Machine-learning estimates, not calculations

ML-estimated HSE06 gives a nearest-neighbor pair of a V_Ga vacancy and substitutional Lu on the Ga sublattice in zinc-blende GaAs a binding energy (positive if they attract) (between neutral defects) of 0.32 eV.